Estimated by a model fitted to DFT

| compound | functional | W_sep [J/m2] |
|---|---|---|
| fcc Co(110)/LaPb3(110) interface | ML-predicted r2SCAN+rVV10 | 2.6 |